compound  symmetry  system  theory  IP [eV]
NaCaBiO4  Pnma  (001) surface  ML-r2SCAN meta-GGA  5.7
NaCoPtO4  Imma, orthorhombic  (121) slab  ML-r2SCAN meta-GGA  4.7
Na6UO12  R-3, rhombohedral  (0001) slab  ML-r2SCAN meta-GGA  5.1
Na3ZrF7  Cm, monoclinic  (010) slab  ML-r2SCAN meta-GGA  8.1
KRbSOF4  P-1, triclinic  (110) slab  ML-r2SCAN meta-GGA  6.4
Mg2PtPb2O8  C2/m  (100) surface  ML-r2SCAN meta-GGA  6.4
SrCO3  Ima2, orthorhombic  (010) slab  ML-r2SCAN meta-GGA  5.8
NiHfGe3O9  R-3, rhombohedral  (11-23) slab  ML-r2SCAN meta-GGA  6.7